Rough figures, taken from calculations and perturbed at random

approximate HSE06 predicts that the 1NN complex of the Zr_Hf substitutional defect with interstitial H in polar orthorhombic HfO2 (Pca21) has an equilibrium binding energy at the host's own trapped hole's level of 0.12 eV.